| compound | functional | remark | εs |
|---|---|---|---|
| amorphous Ga61In39 oxide | ML-DFT (r2SCAN) | a learned potential made the glass | 13 |
| a-Ca0.53Ta0.47O1.705 | ML-DFT (r2SCAN) | a learned potential made the glass | 15 |
| amorphous boron lanthanum oxynitride (La/(B+La) = 0.48, N/(N+O) = 0.18) | ML-DFT (r2SCAN) | a learned potential made the glass | 16 |
| amorphous aluminum hafnium zirconium oxynitride (Hf/(Al+Hf+Zr) = 0.33, Zr/(Al+Hf+Zr) = 0.17, N/(N+O) = 0.22) | ML-DFT (r2SCAN) | a learned potential made the glass | 16 |
| a-Y0.45Hf0.25Ti0.22Al0.08O1.735 | ML-DFT (r2SCAN) | a learned potential made the glass | 20 |
| amorphous aluminum titanium oxynitride (Ti/(Al+Ti) = 0.48, N/(N+O) = 0.55) | ML-DFT (r2SCAN) | a learned potential made the glass | 20 |
| amorphous Ge22Te56Se22 | ML-DFT (r2SCAN) | a learned potential made the glass | 20 |
| amorphous Si52Ca48 oxynitride with 63% N | ML-DFT (r2SCAN) | a learned potential made the glass | 12 |